# Neural-network predictions for possibly hypothetical materials (not calculations)

ML-r2SCAN+rVV10 shifted to the HSE06 gap run on CaAg2SnS4 (I222, No. 23) finished: η_max of an ideal 0.5 μm thick solar cell (direct transitions only) = 7.1 %
ML-r2SCAN+U shifted to the HSE06 gap run on Ra2YSr2RhO7 (P1, No. 1) finished: η_max of an ideal 0.5 μm thick solar cell (direct transitions only) = 0.6 %
ML-r2SCAN shifted to the HSE06 gap run on Sr2LaTaO6 (C2/m, No. 12) finished: η_max of an ideal 0.5 μm thick solar cell (direct transitions only) = 0.1 %
ML-r2SCAN shifted to the HSE06 gap run on MgLuON (P4/mmm, No. 123) finished: η_max of an ideal 0.5 μm thick solar cell (direct transitions only) = 17.0 %
ML-r2SCAN+rVV10 shifted to the HSE06 gap run on Rb3Re2PCl10 (I4/mmm, No. 139) finished: η_max of an ideal 0.5 μm thick solar cell (direct transitions only) = 13.4 %
ML-r2SCAN shifted to the HSE06 gap run on KBiO2 (C2/c) finished: η_max of an ideal 0.5 μm thick solar cell (direct transitions only) = 2.9 %
ML-r2SCAN shifted to the HSE06 gap run on NaOsO3 (Pnma) finished: η_max of an ideal 0.5 μm thick solar cell (direct transitions only) = 20.1 %
ML-r2SCAN+rVV10 shifted to the HSE06 gap run on Sr2LaAgSe4 (P2/m) finished: η_max of an ideal 0.5 μm thick solar cell (direct transitions only) = 6.2 %
ML-r2SCAN shifted to the HSE06 gap run on Sr(BF4)2 (C2/m) finished: η_max of an ideal 0.5 μm thick solar cell (direct transitions only) = 0.0 %
ML-r2SCAN+rVV10 shifted to the HSE06 gap run on Cs3Ga2P3 (P2_1/m, No. 11) finished: η_max of an ideal 0.5 μm thick solar cell (direct transitions only) = 16.4 %
ML-r2SCAN+rVV10 shifted to the HSE06 gap run on LaInTeO6 (P-31c) finished: η_max of an ideal 0.5 μm thick solar cell (direct transitions only) = 0.0 %
ML-r2SCAN shifted to the HSE06 gap + spin-orbit coupling run on Bi(BF4)3 (P6_3/m, No. 176) finished: η_max of an ideal 0.5 μm thick solar cell (direct transitions only) = 0.0 %